Within ML-r2SCAN+rVV10 with HSE06 band edges, the orthorhombic Rb2ZnCl4(001)/zircon-type YVO4(110) interface is found to have an electron barrier from YVO4 into Rb2ZnCl4 of 1.89 eV.